Estimated by a model fitted to DFT

CuPd(110) on WSi2(101) (molybdenum disilicide structure); ML-estimated r2SCAN+rVV10 (remark: this method has passed no lab check, and failed one on pairs that react); work of separation 3.88 J/m²
monoclinic CaGa4O7(100) on top of orthorhombic germanium selenide (100); ML-estimated r2SCAN+rVV10; work of separation 0.85 J/m²